# Output of a DFT surrogate

Calculations on Y4As2Se3 [P-3m1] with ML-r²SCAN yield a bulk elastic modulus of 29.7 GPa.

With ML-r²SCAN, we obtain for C-doped hcp-Co at 650 K a ΔG$_{seg}$ at grain boundaries of -0.55 eV.

Calculations on the intermetallic Ca$_{2}$RhIn$_{8}$ (111) surface [#123] with an ML model of the study of adsorption in HSE06+D4 (starting from r2SCAN's structures) yield a hydrogen adsorption energy E$_{ads}$ at the HSE06-D4 level of -0.29 eV.

With ML-r²SCAN, we obtain for HfZrAl4Se5S5 [Cmcm] (at 300 K) a lattice thermal conductivity κ$_{l}$ in the absence of isotopic disorder of 4.6 W/(m K).

Calculations on Ca$_{2}$ScGaMo$_{2}$N$_{6}$ [#9] with ML-HSE06 yield an estimated band gap of 1.11 eV.

Calculations on LaCu$_{2}$ deposited on AlN(0001) with ML-r2SCAN with HSE06 band edges (remark: this method failed a lab check) yield a barrier height Φ$_{Bn}$ of 2.55 eV.

Calculations on ordered GeS$_{0.25}$Se$_{0.75}$ [#160] with ML-r2SCAN+rVV10 yield an average electron effective mass of 0.29 m₀.

With ML-r²SCAN, we obtain for a dilute solid solution of silicon in α-chromium a solution enthalpy referenced to the pure solute element of -0.51 eV.

With ML-r²SCAN, we obtain for the tungsten molybdenum sulfide W$_{2}$MoS$_{6}$ [#63] a bulk elastic modulus of 47.8 GPa.

Calculations on Pt2RhSi2 [P63/mmc] with ML-r²SCAN yield an E$_{f}$ of -0.73 eV/atom.

With ML-HSE06 on a learned potential's paths, we obtain for V migration by the interstitial mechanism in Ta2V4O9 [I4/m] (charge: 2, path: the easiest) an activation energy for migration of 1.43 eV.

With ML-r²SCAN, we obtain for Sc5MoRu6 [C2/m] a plasma frequency ω$_{p}$ of 4.70 eV.

Calculations on CuMg2GaS4 [Pmn21] with ML-r2SCAN+rVV10 yield an average electron effective mass of 0.254 m₀.

Calculations on the scandium nickel antimonide ScNi$_{4}$Sb [#55] with ML-r²SCAN yield an E$_{f}$ of -0.36 eV/atom.

Calculations on the cubic LaAlO$_{3}$(100)/BaSrTi$_{2}$O$_{6}$(110) [perovskite (100)] heterointerface with ML-r2SCAN+rVV10 with HSE06 band edges yield a valence band step from BaSrTi$_{2}$O$_{6}$ to LaAlO$_{3}$ of -0.44 eV.

Calculations on Cd$_{2}$Hg$_{2}$OF$_{6}$ [#18] with ML-r²SCAN yield an effective mass of holes of 5.8 m₀.

With an ML model of a dielectric-dependent hybrid+SOC, we obtain for the β-(In$_{x}$Ga$_{1-x}$)$_{2}$O$_{3}$ (x = 0.125)/β-AlIn$_{x}$Ga$_{1-x}$O$_{3}$ (x = 0.25) heterojunction grown on β-Al$_{0.25}$Ga$_{1.75}$O$_{3}$($\bar{2}$01) (remark: this method failed a lab check) a valence band step from β-AlIn$_{0.25}$Ga$_{0.75}$O$_{3}$ to β-In$_{0.25}$Ga$_{1.75}$O$_{3}$ of 0.20 eV.

With ML-HSE06, we obtain for chalcopyrite GaSb$_{0.5}$As$_{0.5}$ an estimated band gap of 1.08 eV.

With ML-r²SCAN, we obtain for the hafnium strontium nitride Hf$_{3}$Sr$_{3}$N [#227] an α$_{V}$/3 at 300 K of 11.4 10⁻⁶/K.

With ML-r2SCAN+rVV10 with HSE06 band edges, we obtain for YF$_{3}$(111) covered by Hf(0001) a barrier height Φ$_{Bn}$ of 3.12 eV.

With ML-r2SCAN+rVV10, we obtain for the Pb$_{9}$O$_{4}$Br$_{10}$ (110) surface [#85] (from the bulk band edges) an ionization potential (IP) of 6.73 eV.

Calculations on Ag$_{3}$InSiTe$_{4}$ [#215] with ML-r2SCAN+rVV10 yield an effective mass of holes of 0.45 m₀.

Calculations on the KNbO$_{3}$/Sr$_{x}$Ca$_{1-x}$SnO$_{3}$ (x = 0.5) heterojunction grown on SrTiO$_{3}$(001) with an ML model of a dielectric-dependent hybrid+SOC (remark: this method failed a lab check) yield a valence band step from Sr$_{0.5}$Ca$_{0.5}$SnO$_{3}$ to KNbO$_{3}$ of 0.65 eV.

Calculations on the sodium osmium fluoride NaOsF$_{6}$ [#225] with ML-HSE06 yield an estimated band gap of 3.68 eV.